- Sc2Ag2SeS3 (space group C2, no. 5): ML-r2SCAN+rVV10 mean lattice thermal conductivity with one isotope of each element at 300 K by the Boltzmann equation in r2SCAN 0.67 W/(m K)